A fitted model's guesses.

When TcAu₇HgSb₇F₄₈ [P1, no. 1] is calculated with ML-r2SCAN+rVV10, the E_f is -1.96 eV/atom.